# ML estimates for real and hypothetical materials (not first-principles results)

Compound & Space group & System & Method & Remark & Result \\
\hline
PdCo$_3$W$_3$ & Fd-3m & neutral Vac$_{\mathrm{Pd}}$, Pd-rich & ML-DFT (PBEsol) & - & formation energy E$_f$ 2.45 eV \\
glassy H$_{0.44}$N$_{0.24}$C$_{0.19}$B$_{0.13}$ (1.856 g/cm3) & - & - & ML-r2SCAN+rVV10 & a learned potential made the glass & formation energy -0.41 eV atom⁻¹ \\
PdSn4 on α-Ga2O3(11-20) & - & - & ML-r2SCAN meta-GGA & - & interfacial energy 1.06 J m-2 \\
Sb$_2$Te$_2$S & R-3m & Sb_Te + Te_Sb antisite pair, charge: 0 & ML-r2SCAN+rVV10 & - & ΔE for site exchange of a nearby atom pair 1.09 eV \\
amorphous Ti69Si31 oxide & - & - & ML-r2SCAN+rVV10 & a learned potential made the glass & density ρ 3.26 g/cm3 \\
nickel digermanide & P6$_2$22 & (0001) facet & ML-r2SCAN meta-GGA & - & electron work function 4.61 eV \\
YAuS$_2$ & R-3m & (0001) facet, from the bulk band edges & ML-HSE06 hybrid DFT & - & IP 6.06 eV \\
ML TiS$_3$/PdTe$_2$ interface & - & - & ML-r2SCAN+rVV10 with HSE06 band edges & this method failed a lab check & Φ$_{Bn}$ 0.34 eV \\